Machine-learning estimates, not calculations

[estimated r²SCAN+rVV10] Pnma BeAl2O4(101) on Pnma NaMgF3(010): work of separation per unit area = 1.94 J/m2
[estimated r²SCAN+rVV10] P4/mmm TiAl(101) on R3c BiAlO3(11-20) (remark: this method failed a lab check: work of separation): work of separation per unit area = 3.15 J/m2
[estimated r²SCAN+rVV10] W(111) [Im-3m] with a Ni2Si(100) [Pnma] overlayer: work of separation per unit area = 5.49 J/m2
[estimated r²SCAN+rVV10] Ca2Pt3O8(0001) [R-3m] with a NbSe2(0001) [P6_3/mmc] overlayer (remark: this method failed a lab check: work of separation): work of separation per unit area = 0.63 J/m2
[estimated r²SCAN+rVV10] GaO2H(100) [Pnma] with a Ti3InN(100) [Pm-3m] overlayer (remark: this method failed a lab check: work of separation): work of separation per unit area = 1.53 J/m2
[estimated r²SCAN+rVV10] Fm-3m Rh(110) on I-4 ZnGa2Se4(001) (remark: this method failed a lab check: work of separation): work of separation per unit area = 2.97 J/m2
[estimated r²SCAN+rVV10] Ac(111) [Fm-3m] with a ZrB2(10-11) [P6/mmm] overlayer: work of separation per unit area = 2.3 J/m2
[estimated r²SCAN+rVV10] Ba(110) on Li2CO3(001) (remark: this method failed a lab check: a work of adhesion's change between two substrates): interface separation energy = 0.57 J/m2
[estimated r²SCAN+rVV10] Te2O5(10-1) [P2_1] with a MoO2(100) [P2_1/c] overlayer (remark: this method failed a lab check: work of separation): work of separation per unit area = 2.58 J/m2
[estimated r²SCAN+rVV10] Sr2Sn(001) [Pnma] with an InGaN2(010) [Pmc2_1] [wurtzite (10-10)] overlayer: work of separation per unit area = 1.8 J/m2
[estimated r²SCAN+rVV10] Au(111) [Fm-3m] with a Mo3Ga(110) [Pm-3n] overlayer: work of separation per unit area = 3.65 J/m2
[estimated r²SCAN+rVV10] Im-3m V(100) on F-43m BAs(100) (remark: this method failed a lab check: work of separation): work of separation per unit area = 3.8 J/m2
[estimated r²SCAN+rVV10] CaMg2N2(0001) [P-3m1] with a Ti6Ge5(010) [Ibam] overlayer (remark: this method failed a lab check: work of separation): work of separation per unit area = 1.85 J/m2
[estimated r²SCAN+rVV10] R-3m HgIn(11-20) on Pn-3m SiC2N4(100) (remark: this method failed a lab check: work of separation): work of separation per unit area = 1.15 J/m2
[estimated r²SCAN+rVV10] CdAs2O6(10-10) [P-31m] with a Nb4N5(001) [I4/m] overlayer (remark: this method failed a lab check: work of separation): work of separation per unit area = 3.17 J/m2
[estimated r²SCAN+rVV10] HoAuSn(110) [F-43m] with a MgAl2O4(110) [Fd-3m] overlayer: work of separation per unit area = 1.55 J/m2
[estimated r²SCAN+rVV10] P42/mnm TaO2(110) on Pca21 HfO2(100) (remark: this method failed a lab check: work of separation): work of separation per unit area = 1.88 J/m2
[estimated r²SCAN+rVV10] Pm-3m Cu3Au(100) on Fm-3m Al(100): work of separation per unit area = 3.36 J/m2
[estimated r²SCAN+rVV10] MgO(100) [Fm-3m] with a MoC(10-10) [P-6m2] overlayer (remark: this method failed a lab check: work of separation): work of separation per unit area = 1.11 J/m2
[estimated r²SCAN+rVV10] Pm-3m VRh3(100) on Pm-3m RuAl(110): work of separation per unit area = 5.06 J/m2
[estimated r²SCAN+rVV10] CrO2(110) [P4_2/mnm] with a CrB(111) [Cmcm] overlayer: work of separation per unit area = 2.36 J/m2
[estimated r²SCAN+rVV10] Ru5Si3(110) [Pbam] with a TaIrTe4(001) [Pmn2_1] overlayer: work of separation per unit area = 1.52 J/m2
[estimated r²SCAN+rVV10] Ca(001) on Ti-terminated Ti2GaC(0001) (remark: this method has passed no lab check, and failed one on pairs that react): interface separation energy = 2.04 J/m2
[estimated r²SCAN+rVV10] F-43m CdTe(111)B on Pbcm PbO(100): work of separation per unit area = 0.3 J/m2